Machine-learning estimates, not calculations

C in Fd-3m, pair made of substitutional iodine and the vacancy by ML-HSE06 -> association energy (E_F at the VBM, isolated defects minus complex) 6.17 eV
wurtzite AlN in P6_3mc, pair made of a tin atom occupying an aluminum lattice site and a manganese interstitial defect by ML-estimated HSE06 -> association energy ((Sn(Al)-Mn(i))′′ from Sn(Al)′ + Mn(i)′, isolated defects minus complex) 0.8 eV
theta-Al2O3 in C2/m, pair made of a beryllium atom occupying an aluminum lattice site and a nickel interstitial defect by surrogate HSE06 -> association energy (neutral pair from neutral constituents, isolated defects minus complex) 3.85 eV
wurtzite GaN in P63mc, F on N's site next to Sb on Ga's site by ML-estimated HSE06 -> association energy ((F(N)-Sb(Ga))^{••••} from F(N)^{••} + Sb(Ga)^{••}, isolated defects minus complex) -2.12 eV
beta-Ga2O3, pair made of a chlorine atom occupying an oxygen lattice site and a chromium interstitial defect by surrogate HSE06 -> association energy (E_F at midgap, isolated defects minus complex) -0.88 eV
cubic Y2O3 in Ia-3, Sc on Y's site next to Zn on Y's site by surrogate HSE06 -> association energy ((Sc(Y)-Zn(Y))^{•} from Sc(Y)^{×} + Zn(Y)^{•}, isolated defects minus complex) 0.38 eV
HfZrO4 in Pc, I on O's site next to interstitial H, an ordered alloy by ML-estimated HSE06 -> association energy ((I(O)-H(i))^{••••••} from I(O)^{•••••} + H(i)^{•}, isolated defects minus complex) -0.33 eV
C-type Sc2O3, pair made of a beryllium atom occupying a scandium lattice site and a hydrogen interstitial defect by ML-predicted HSE06 -> association energy ((Be(Sc)-H(i))^{••} from Be(Sc)^{•} + H(i)^{•}, isolated defects minus complex) 0.58 eV